Properties predicted by machine learning for known or invented materials (not simulated directly).

formula  functional  density [g/cm³]
amorphous Si–Sb–Se (16 at.% Si, 36 at.% Sb and 48 at.% Se)  an ML model of a learned potential  4.48
amorphous Al65S35 oxynitride with 37% N  an ML model of a learned potential  3.14
amorphous Y-Si-O-N (cation ratio Y:Si = 75:25, N/(N+O) = 0.36)  an ML model of a learned potential  4.70
amorphous Ge–Si–Te–S (51 at.% Ge, 12 at.% Si, 31 at.% Te and 6 at.% S)  an ML model of a learned potential  4.71
amorphous Sb17S12Se71  an ML model of a learned potential  4.42
amorphous Ge–Te–Se (23 at.% Ge, 68 at.% Te and 9 at.% Se)  an ML model of a learned potential  5.20
amorphous Si77Ta17Al6 oxynitride with 34% N  an ML model of a learned potential  3.62
amorphous Ge–Sb–Se (40 at.% Ge, 12 at.% Sb and 48 at.% Se)  an ML model of a learned potential  4.82
amorphous La52Sb44Y4 oxynitride with 37% N  an ML model of a learned potential  5.56
amorphous Ge–Sb–Te–S (25 at.% Ge, 22 at.% Sb, 40 at.% Te and 13 at.% S)  an ML model of a learned potential  5.33
amorphous Si72Mg28 oxynitride with 7% N  an ML model of a learned potential  2.47
amorphous Mg57Si43 oxynitride with 22% N  an ML model of a learned potential  2.80